According to ML-DFT (r2SCAN), the H–C antisite pair in C14H10N8S2 (No. 2) (charge: 0) has an energy to exchange two nearby atoms of 0.8 eV. At the ML-DFT (r2SCAN) level, the Al–Ti antisite pair in trititanium aluminide (Ti3Al) (No. 59) (charge: 0) shows an energy to exchange two nearby atoms of 0.8 eV. At the ML-DFT (r2SCAN) level, La and Rh on each other's sites in RhLa (Pm-3m) (charge: 0) shows an energy to exchange two nearby atoms of 3.7 eV. According to ML-r2SCAN+rVV10, the S–Mn antisite pair in SrMnS2 (No. 14) (charge: 0) has an energy to exchange two nearby atoms of 5.1 eV. According to ML-DFT (r2SCAN), Sb and Li on each other's sites in LiBa3SbO6 (R-3c) (charge: 0) has an energy to exchange two nearby atoms of 3.4 eV. At the ML-DFT (r2SCAN) level, the As–Pd antisite pair in MnPdAs2 (No. 31) (charge: 0) shows an energy to exchange two nearby atoms of 1.6 eV. At the ML-DFT (r2SCAN) level, the F–O antisite pair in BaOF (No. 14) (charge: 0) shows an energy to exchange two nearby atoms of 1.9 eV. At the ML-r2SCAN+rVV10 level, the As–Br antisite pair in Ca3AsBr2Cl (No. 123) (charge: 0) shows an energy to exchange two nearby atoms of 1.1 eV. At the ML-DFT (r2SCAN) level, the Al–W antisite pair in Al6WO12 (No. 148) (charge: 0) shows an energy to exchange two nearby atoms of 1.8 eV. According to ML-DFT (r2SCAN), the Co–Ta antisite pair in TaCo3 (No. 59) (charge: 0) has an energy to exchange two nearby atoms of 1.2 eV. According to ML-DFT (r2SCAN), the Ti–Ca antisite pair in Ca3TiN3 (No. 63) (charge: 0) has an energy to exchange two nearby atoms of 2.8 eV. At the ML-DFT (r2SCAN) level, the In–Al antisite pair in Al3InN (No. 221) (charge: 0) shows an energy to exchange two nearby atoms of 0.5 eV.